Surrogate-model predictions

wurtzite AlN (P63mc), single Sr atom replacing Al in the first coordination shell of substitutional Mn on the Al site by ML-estimated HSE06 -> binding energy (attraction positive) for Mn_Al(0) + Sr_Al(-1) → Mn_Al–Sr_Al(-1) 0.43 eV
4H-SiC (P63mc), nearest-neighbor pair of an indium atom occupying a silicon site and carbon on the silicon site by estimated HSE06 -> binding energy of the complex formed via C_Si(0) + In_Si(-1) → C_Si–In_Si(-1) 0.2 eV
wurtzite GaN, one F atom in place of a host N atom with substitutional C on the N site as its nearest neighbour by estimated HSE06 -> binding energy (attraction positive) for C_N(-1) + F_N(+2) → C_N–F_N(+1) 1.12 eV
rutile SnO2, complex of a Ca_Sn substitution and a Ga_O substitution by estimated HSE06 -> fixed-charge binding energy for Ca_Sn(-2) + Ga_O(+3) → Ca_Sn–Ga_O(+1) 3.54 eV